Machine-learning estimates, not calculations

- α-quartz SiO2, Fe on Si's site next to S on O's site: surrogate HSE06 (remark: shallow levels aren't counted) +1/0 ionization level above the VBM 2.11 eV
- wurtzite AlN (P63mc), Mn on the Al site beside Mg substituting for Al: ML-HSE06 (remark: shallow levels aren't counted) thermodynamic charge transition level (0/-1) from the valence band 1.84 eV
- orthorhombic Si2N2O, C on the N sublattice as a nearest neighbour of the Sc_Si substitutional defect: ML-estimated HSE06 (remark: shallow levels aren't counted) thermodynamic charge transition level (-1/-2) from the valence band 3.71 eV
- monoclinic HfO2, Cu_i defect and the F-on-O substitution on neighbouring sites: ML-HSE06 (remark: shallow levels aren't counted) (+3/+2) level measured from the valence band maximum 2.07 eV